Crystal	Space group	System	Functional	Remark	Result
glassy Zr24.7Ti4.6W2Bi1.6O67.1	-	-	ML-r²SCAN	a learned potential made the glass	total dielectric constant (electronic + ionic) 23.8
Bi2 S3	P-1	fluorine-on-sulfur substitution	ML-HSE06	further charges may be stable	(+/0) charge transition level above the VBM 1.72 eV
Ruddlesden-Popper Ba2ZrS4(001) covered by cubic NdB6(111)	-	-	ML-r2SCAN+rVV10 with HSE06 band edges	this method failed a lab check; 4f levels left out	electron Schottky barrier -0.59 eV
Bi2 Ca1 S6 Zr1	P2/c	-	ML-r2SCAN+rVV10	without LO-TO splitting	ω_max(Γ) 333 1/cm
Ag1 P17 Sr3	Pmna	-	ML-r2SCAN+U	-	bulk modulus 36.0 GPa
trigonal SnS2(0001)/kesterite Cu2ZnSnS4(001) interface	-	-	ML-r2SCAN+rVV10 with HSE06 band edges	-	valence band offset E_v(SnS2) − E_v(Cu2ZnSnS4) -1.40 eV
PbSn0.5Ti0.5O3/LaScO3 on Sr0.5Pb0.5HfO3(001)	-	-	an ML model of a dielectric-dependent hybrid + spin-orbit coupling	this method failed a lab check	conduction band offset E_c(LaScO3) − E_c(PbSn0.5Ti0.5O3) 2.25 eV
La	P6/mmm	dilute Mn impurity	ML-r²SCAN	-	ΔH_sol (elemental solute reference) 0.58 eV
glassy Hf–Mg–O–N (33.4 at.% Hf, 7.3 at.% Mg, 29.6 at.% O and 29.6 at.% N)	-	-	ML-r2SCAN+rVV10	a learned potential made the glass	energy of formation from the elements -2.60 eV per atom
orthorhombic MgGeN2(010) covered by TaN(10-10) (P-6m2)	-	-	ML-r2SCAN+rVV10 with HSE06 band edges	this method failed a lab check	electron Schottky barrier 1.82 eV
tetragonal Na2HgO2(001) with a trigonal BeF2(10-10) overlayer	-	-	ML-r2SCAN+rVV10	this method failed a lab check	work of separation 0.84 J m⁻²
Ag2 Lu2 Se7 Te3 Y4	C2	-	ML-HSE06	-	high-frequency dielectric constant ε_∞ 7.21